Crystal; Space group; System; Method; Remark; Result
melt-quenched amorphous Ge₃₅Te₅₃Se₁₂; -; -; ML-r²SCAN+D3; a learned potential made the glass; energy of formation 0.02 eV/atom
amorphous Si34Ge6Te60; -; -; ML-r²SCAN+rVV10; a learned potential made the glass; ρ 4.35 g cm⁻³
V₂AlC (0001) on CuInTe₂ (001); -; -; ML-r²SCAN+rVV10 with HSE06 band edges; this method failed a lab check; n-type barrier height 0.62 eV
Ir; Fm-3m; dilute Sb solute; ML-DFT-r2SCAN; -; enthalpy of solution from the pure element 1.31 eV
ScTaO₄ (110) covered by Mo (110), lattice match 3; -; -; ML-r²SCAN+rVV10; this method failed a lab check; ideal work of separation (W_sep) 1.65 J/m²
Sr3CaAl3Te16P; P21/c; -; ML-r²SCAN+rVV10; -; shear elastic modulus 13.2 GPa
melt-quenched amorphous 63.9SiO₂-20.5Y₂O₃-15.7TiO₂ (mol%); -; -; ML-DFT-r2SCAN; a learned potential made the glass; energy of formation -3.25 eV/atom
FeTaO₄(021) slab; Pbcn, no. 60; from the bulk band edges; ML-DFT-HSE06; -; VBM depth below vacuum 8.51 eV
amorphous Al51La37Fe12 oxynitride with 45% N; -; -; ML-DFT-r2SCAN; a learned potential made the glass; static dielectric constant 18.1
Ni3Tc on amorphous HfO2; -; -; ML-DFT-r2SCAN; "a learned potential made the glass; this method failed a lab check"; Φm,eff 4.31 eV
C4H12N2O10S2V2; P21/c; -; ML-DFT-HSE06; -; predicted band-gap energy 3.86 eV
TeSe₂(111) slab; C2/m, no. 12; from the bulk band edges; ML-r²SCAN+rVV10; -; VBM depth below vacuum 5.10 eV
La₀.₅Bi₀.₅Al₀.₇₅Sc₀.₂₅O₃/Ba₀.₅Sr₀.₅TiO₃ interface, strained to LSAT (001); -; -; an ML model of a dielectric-dependent hybrid + spin-orbit coupling; this method failed a lab check; Ec(second layer) - Ec(first layer) -1.04 eV
TiHf/HfO₂ interface; -; -; ML-DFT-r2SCAN; "a learned potential made the glass; this method failed a lab check"; Φm,eff 3.55 eV
melt-quenched amorphous Si₀.₅₉Al₀.₄₁O₁.₃₀₅N₀.₃₂₆; -; -; ML-r²SCAN with HSE06's shift; "a learned potential made the glass; this method failed a lab check"; predicted Tauc band gap 5.74 eV
melt-quenched amorphous Si₀.₅₇Mg₀.₂₉La₀.₁₄O₀.₈₃₇N₀.₅₃₅; -; -; ML-DFT-r2SCAN; a learned potential made the glass; energy of formation -2.29 eV/atom
PdAl2O4; Imma; at 300 K; ML-DFT-r2SCAN; -; isotopically pure lattice thermal conductivity 35 W/m·K
Zr₂Be₄SnN₄(110) slab; I4/mmm, no. 139; -; ML-DFT-r2SCAN; -; surface energy 1.03 J/m²
MgAuAs; F-43m, no. 216; -; ML-DFT-r2SCAN; -; ρ(300 K) 42.6 μΩ-cm
amorphous Si48Y37Al15 oxynitride with 32% N; -; -; ML-r²SCAN+rVV10; a learned potential made the glass; formation energy E_f -2.71 eV/atom
Gd₂Au₂P₃; C2/m, no. 12; -; ML-DFT-r2SCAN; -; free-carrier plasma frequency 1.10 eV
SrFeAsO; Cmc21; (110) surface; ML-DFT-r2SCAN; -; VBM depth below vacuum 3.77 eV
Zr2Ti15Pd3Rh18; Immm; -; ML-DFT-r2SCAN; -; predicted band-gap energy 0.00 eV
RbLuS₂ (10-14) deposited on t-HfO₂ (100); -; -; ML-r²SCAN+rVV10 with HSE06 band edges; -; Ev(film) - Ev(substrate) 2.08 eV